## monoclinic NRuTe (P21/c), I_Te defect
ML-DD-RSH-CAM results
remark: further charges may be stable
(0/-1) defect level above the top of the valence band: 0.67 eV

## Be4ZnCdTe6 (P-1), interstitial Be
ML-r2SCAN with HSE06 band edges results
remark: further charges may be stable
(0/-1) defect level above the top of the valence band: 2.05 eV

## monoclinic FFr5O13Si4Y2 (P21/m), O_F defect
ML-r2SCAN with HSE06 band edges results
remark: further charges may be stable
(0/-1) defect level above the top of the valence band: 1.69 eV

## orthorhombic ordered MgTe0.75S0.25 (Pmn21), Cl_S defect
ML-DD-RSH-CAM results
remark: further charges may be stable
(0/-1) defect level above the top of the valence band: 3.39 eV